These calculated values have been blurred a little, so none is exact

With approximate r2SCAN, we obtain for interstitial Ru diffusion in SiC [P63mc] (4H, charge +2) a migration barrier (within the (0 0 1) plane) of 3.13 eV.

With approximate HSE06, we obtain for the Hf_Zr-Si_Zr complex in monoclinic ZrO2 a +1/0 level relative to the VBM of 0.81 eV.

Calculations on the N_O-Si_Al pair in rhombohedral perovskite LaAlO3 with approximate HSE06 yield a ε(+4/+1) referenced to the valence band edge of 0.84 eV.

Calculations on Mg substituting for Ti in anatase TiO2 [I41/amd] with approximate HSE06 yield a 0/-2 level relative to the VBM of 1.73 eV.

Calculations on hafnium in place of one gallium atom paired with substitutional titanium on the gallium sublattice in monoclinic Ga2O3 with approximate HSE06 yield a complex binding energy with E_F at the conduction band's bottom of -0.25 eV.

Calculations on substitutional lithium on the aluminum sublattice beside germanium substituting for aluminum in wurtzite AlN with approximate HSE06 yield a binding energy (positive if they attract) (Ge_Al(+1) + Li_Al(-2) → Ge_Al–Li_Al(-1)) of 0.86 eV.

With approximate HSE06, we obtain for a complex of Ca in place of one Ga atom and Mg on the Ga site in wurtzite GaN [P63mc] a (0/-1) level measured from the valence band maximum of 0.62 eV.

Calculations on the -3 state of In on B moving with a neighbouring V_B in zinc-blende BAs with approximate r2SCAN (remark: The r2SCAN search in 216 sites also met a path whose top is at only about 3.4 eV) yield a kinetic barrier to long-range diffusion (in all three dimensions) of 3.99 eV.

With approximate HSE06, we obtain for an interstitial Cu atom adjacent to C at a site normally held by O in α-Al2O3 [R-3c] (remark: the host may rearrange around C_O–Cu_i(+3); a level of C_O–Cu_i may be missing) a transition level for +3/+1 relative to the VBM of 2.27 eV.

Calculations on a C interstitial paired with interstitial H in cubic diamond (C) with approximate HSE06 yield a 0/-1 level, VBM-referenced of 3.77 eV.

With approximate HSE06, we obtain for Al on La's site next to a vacancy of O in hexagonal La2O3 a -1/-2 charge-state transition energy above the VBM of 5.23 eV.

With approximate r2SCAN, we obtain for He in interstitial configuration [0] in α-quartz SiO2 a kinetic barrier to long-range diffusion (along [0 0 1]) of 0.3 eV.